Surrogate-model predictions

A complex of Si on the O site and a Mn interstitial in rutile (TiO2) was studied in ML-estimated HSE06, where its stabilization energy of the pair in Si_O(-1) + Mn_i(+1) → Si_O–Mn_i(0) equals 0.84 eV.
K on C's site next to a vacancy of C in C (space group Fd-3m) was studied in ML-predicted HSE06, where its fixed-charge binding energy (q = -3) equals 8.07 eV.
Within estimated HSE06, a nearest-neighbor pair of a N vacancy and Mo in place of one Al atom in wurtzite AlN (remark: shallow levels aren't counted) is found to have a ε(+3/+2) measured down from the conduction band edge of 4.4 eV.
Within ML-estimated HSE06, the Ga-on-O substitution next to one O atom in an interstitial position in monoclinic ZrO2 (space group P21/c) is found to have a binding energy of the pair in charge state -3 of 0.55 eV.
B replacing a Hf atom next to a Cu atom at an interstitial site in monoclinic HfO2 (space group P21/c) was studied in ML-HSE06, where its binding energy (attraction positive) for B_Hf(0) + Cu_i(+2) → B_Hf–Cu_i(+2) equals 1.98 eV.
Within ML-estimated r2SCAN, vacancy-mediated N diffusion in TiSi2 (space group Fddd) (C54, on Si's site, paired with a vacancy of Si) is found to have a diffusion barrier of 1.19 eV.
Be substituting for Ga next to interstitial C in zinc-blende GaAs was studied in ML-HSE06 (remark: shallow levels aren't counted), where its (+1/0) level measured from the valence band maximum equals 0.46 eV.
Cu at an interstitial site and Ge occupying one O site side by side in quartz-type GeO2 was studied in surrogate HSE06 (remark: shallow levels aren't counted), where its thermodynamic +5/+4 level above the valence band equals 0.1 eV.
Within ML-predicted HSE06, a substitutional Ge impurity at the C site neighboring a substitutional vanadium impurity at the Si site in 4H-SiC (remark: shallow levels aren't counted) is found to have a (2+/+) double donor level above the valence band of 0.08 eV.
Within estimated HSE06, substitutional Sb on the Ge site and the Co_i defect on neighbouring sites in diamond-cubic Ge is found to have a binding energy at E_F = the valence band's top of -0.35 eV.
B on the Al sublattice as a nearest neighbour of a single Ni interstitial in α-Al2O3 was studied in ML-predicted HSE06 (remark: shallow levels aren't counted), where its energy of the 0/-1 transition below the conduction band bottom equals 1.23 eV.
Fe on Ga's site next to Sb on Ga's site in wurtzite GaN (space group P63mc) was studied in ML-HSE06 (remark: shallow levels aren't counted), where its transition level below conduction band (+2/+1) equals 1.43 eV.
Within ML-HSE06, yttrium in place of one silicon atom next to yttrium at a silicon site in α-quartz SiO2 (remark: shallow levels aren't counted) is found to have a transition level above valence band (+1/0) of 1.37 eV.
Within ML-HSE06, substitutional Br on the O site next to Ni occupying one Si site in ZrSiO4 (space group I41/amd) is found to have a binding energy evaluated at the valence band's top of 0.55 eV.
Within estimated HSE06, the Se_As substitutional defect in the first coordination shell of Na occupying one B site in zinc-blende BAs (remark: shallow levels aren't counted) is found to have a ε(0/-1) measured down from the conduction band edge of 1.19 eV.
Vacancy-assisted Li on Mo sites (with V_Mo) in Mo (space group Im-3m) (bcc) was studied in estimated r2SCAN, where its migration barrier equals 1.27 eV.
The first-neighbour pair formed by the Ge_Al substitutional defect and the Sn_Al substitutional defect in rhombohedral LaAlO3 (space group R-3c) was studied in estimated HSE06, where its fixed-charge binding energy (q = +2) equals -0.1 eV.
One Sc atom in place of a host Si atom and As substituting for N side by side in orthorhombic Si2N2O was studied in estimated HSE06 (remark: shallow levels aren't counted), where its +1/0 ionization level above the VBM equals 1.57 eV.
A single Na atom replacing Be next to an extra H atom between lattice sites in wurtzite BeO was studied in estimated HSE06, where its binding energy (positive if they attract) (Na_Be(0) + H_i(+1) → Na_Be–H_i(+1)) equals 0.71 eV.
Mobile interstitial W carrying total charge +6 in bixbyite In2O3 was studied in surrogate r2SCAN, where its energy barrier for diffusion (excluding formation) equals 1.79 eV.
Within ML-HSE06, the F_P-Zr_Ga pair in zinc-blende GaP is found to have an energy released by the reaction F_P(+1) + Zr_Ga(+1) → F_P–Zr_Ga(+2) of 0.34 eV.
Within estimated HSE06, a nearest-neighbor pair of Te replacing an As atom and substitutional Re on the Ga sublattice in CuAu-type InGaAs2 (an ordered alloy) is found to have a neutral complex dissociation energy of 0.22 eV.
S on Si's site next to interstitial Na in diamond cubic Si was studied in ML-estimated HSE06, where its binding energy for S_Si(0) + Na_i(+1) → S_Si–Na_i(+1) equals 0.68 eV.
Sc atom at an interstitial site in the +1 charge state in bulk 2H-MoS2 was studied in ML-estimated r2SCAN, where its migration enthalpy equals 1.45 eV.
Within ML-estimated r2SCAN, Mn substituting Y and migrating via a Y vacancy [-1] in bixbyite Y2O3 is found to have a migration barrier of 2.72 eV.
Substitutional Cl on the O site and a single C atom replacing Cu on neighbouring sites in cuprite Cu2O was studied in ML-predicted HSE06 (remark: shallow levels aren't counted), where its +2/+1 level, VBM-referenced equals 0.31 eV.
Within ML-predicted DFT-r2SCAN, interstitial vanadium diffusion in zinc monoxide (4+ charge state) is found to have a migration barrier of 1.33 eV.
Within ML-predicted HSE06, Re in place of one In atom paired with interstitial K in InGaZnO4 (space group P2/m) (an ordered alloy) is found to have a binding energy (Fermi level at mid-gap) of -0.86 eV.
Within ML-predicted r2SCAN, Cu atom at an interstitial site with charge +2 in HfZrO4 (space group Pc) (ordered ferroelectric) is found to have a rate-limiting migration barrier of 1.98 eV.